Estimates from a network trained on simulations for possibly hypothetical materials

We ran ML-r²SCAN+rVV10 with HSE06 band edges on R-3 Pd20Te7(11-20) on I-4 Hg2GeSe4(001) (remark: this method failed a lab check) and found that its electron barrier is 0.14 eV.

We ran ML-r²SCAN+rVV10 with HSE06 band edges on Pm-3m Ti3InN(100) on P2/c MgWO4(010) (remark: this method failed a lab check) and found that its electron barrier is 0.39 eV.

When Bi3Se4 (0001) [R-3m]/Al2TiO5 (011) [Cmcm] is calculated with ML-r²SCAN+rVV10 with HSE06 band edges (remark: this method failed a lab check), the electron barrier is 1.56 eV.

We ran ML-r²SCAN+rVV10 with HSE06 band edges on Re (0001) [P6_3/mmc]/ZnAs (010) [Pbca], fit 2 (remark: this method failed a lab check) and found that its electron barrier is 0.71 eV.

We ran ML-r²SCAN+rVV10 with HSE06 band edges on LaSb (100) [Fm-3m]/V2MoO8 (010) [Cmm2] (remark: this method failed a lab check) and found that its electron barrier is -0.09 eV.

When Fm-3m Al(100) on P63/m Ba4Ta2O9(0001) is calculated with ML-r²SCAN+rVV10 with HSE06 band edges (remark: this method failed a lab check), the electron barrier is 4.64 eV.

We ran ML-r²SCAN+rVV10 with HSE06 band edges on Nb4AlC3 (0001) [P6_3/mmc]/MgF2 (110) [P4_2/mnm] (remark: this method failed a lab check) and found that its electron barrier is 2.36 eV.

When P63/mcm Zr5Al3C(10-10) on Pmc21 AlGaN2(100) [wurtzite (11-20)] is calculated with ML-r²SCAN+rVV10 with HSE06 band edges (remark: this method failed a lab check), the electron barrier is 1.61 eV.

We ran ML-r²SCAN+rVV10 with HSE06 band edges on Ag (100) [Fm-3m]/CuScO2 (10-10) [P6_3/mmc] (remark: this method failed a lab check) and found that its electron barrier is 1.71 eV.

We ran ML-r²SCAN+rVV10 with HSE06 band edges on TiN (100) [Fm-3m]/Si (111) [Fd-3m], fit 2 (remark: this method failed a lab check) and found that its electron barrier is 0.73 eV.

We ran ML-r²SCAN+rVV10 with HSE06 band edges on Nb (110) [Im-3m]/ScAl3N4 (010) [Cm] [wurtzite (11-20)] (remark: this method failed a lab check) and found that its electron barrier is 1.97 eV.

When TaS2 (0001) [P6_3/mmc]/SrNb2O6 (101) [P2_1/c] is calculated with ML-r²SCAN+rVV10 with HSE06 band edges (remark: this method failed a lab check), the electron barrier is 2.60 eV.

When NbB (001) [Cmcm]/SiC2N4 (111) [Pn-3m] is calculated with ML-r²SCAN+rVV10 with HSE06 band edges (remark: this method failed a lab check), the electron barrier is 2.45 eV.

We ran ML-r²SCAN+rVV10 with HSE06 band edges on Fe (110) [Im-3m]/ZnSnP2 (110) [I-42d] (remark: this method failed a lab check) and found that its electron barrier is 0.68 eV.

When TaTe2 (20-1) [C2/m]/Cu2SnS3 (010) [Cc] is calculated with ML-r²SCAN+rVV10 with HSE06 band edges (remark: this method failed a lab check), the electron barrier is 0.06 eV.

When CoSn (10-10) [P6/mmm]/InGaO3 (0001) [P6_3/mmc] is calculated with ML-r²SCAN+rVV10 with HSE06 band edges (remark: this method failed a lab check), the electron barrier is -0.02 eV.

When Tl (0001) [P6_3/mmc]/CaSnO3 (0001) [R-3] is calculated with ML-r²SCAN+rVV10 with HSE06 band edges (remark: this method failed a lab check), the electron barrier is 1.12 eV.

When Pd3S (001) [Cmcm]/SnO2 (110) [P4_2/mnm] is calculated with ML-r²SCAN+rVV10 with HSE06 band edges (remark: this method failed a lab check), the electron barrier is -0.08 eV.

When Ni3P (100) [I-4]/GaN (110) [F-43m] is calculated with ML-r²SCAN+rVV10 with HSE06 band edges (remark: this method failed a lab check), the electron barrier is 1.06 eV.

We ran ML-r²SCAN+rVV10 with HSE06 band edges on NiSi2 (110) [Fm-3m]/CaO (100) [Fm-3m] (remark: this method failed a lab check) and found that its electron barrier is 2.94 eV.

We ran ML-r²SCAN+rVV10 with HSE06 band edges on TmIn3 (110) [Pm-3m]/AlF3 (11-20) [R-3c] (remark: this method failed a lab check; 4f levels left out) and found that its electron barrier is 2.19 eV.

We ran ML-r²SCAN+rVV10 with HSE06 band edges on LaRu2 (111) [Fd-3m]/ZrO2 (100) [P4_2/nmc] (remark: this method failed a lab check) and found that its electron barrier is 1.53 eV.

We ran ML-r²SCAN+rVV10 with HSE06 band edges on Cr2AlC (0001) [P6_3/mmc]/MnTe (10-12) [P6_3/mmc] (remark: this method failed a lab check) and found that its electron barrier is 0.43 eV.

We ran ML-r²SCAN+rVV10 with HSE06 band edges on BaNb4O6 (100) [P4/mmm]/Sm2O2S (0001) [P-3m1] (remark: this method failed a lab check; 4f levels left out) and found that its electron barrier is 1.00 eV.

We ran ML-r²SCAN+rVV10 with HSE06 band edges on ZrTe2 (0001) [P-3m1]/BaS (100) [Fm-3m] (remark: this method failed a lab check) and found that its electron barrier is 2.46 eV.

When P-6m2 TaN(10-10) on Fm-3m Cs2TeBr6(111) is calculated with ML-r²SCAN+rVV10 with HSE06 band edges (remark: this method failed a lab check), the electron barrier is 1.44 eV.

When P63/mcm Mn5Ge3(0001) on C2/c Nb2O5(100) is calculated with ML-r²SCAN+rVV10 with HSE06 band edges (remark: this method failed a lab check), the electron barrier is 0.32 eV.

We ran ML-r²SCAN+rVV10 with HSE06 band edges on Pt (111) [Fm-3m]/GaP (110) [F-43m] (remark: this method failed a lab check) and found that its electron barrier is 1.15 eV.

When TmAu (110) [Pm-3m]/Cu3TaSe4 (100) [P-43m] is calculated with ML-r²SCAN+rVV10 with HSE06 band edges (remark: this method failed a lab check; 4f levels left out), the electron barrier is 0.72 eV.

When MgCu2 (111) [Fd-3m]/BiOCl (001) [P4/nmm] is calculated with ML-r²SCAN+rVV10 with HSE06 band edges (remark: this method failed a lab check), the electron barrier is -0.38 eV.

When Pm-3m MgAg(100) on Ibam Ba2ZnSb2(010) is calculated with ML-r²SCAN+rVV10 with HSE06 band edges (remark: this method failed a lab check), the electron barrier is 0.22 eV.

We ran ML-r²SCAN+rVV10 with HSE06 band edges on SiTe2 (01-11) [P-3m1]/CsPbCl3 (110) [Pm-3m] (remark: this method failed a lab check) and found that its electron barrier is 1.12 eV.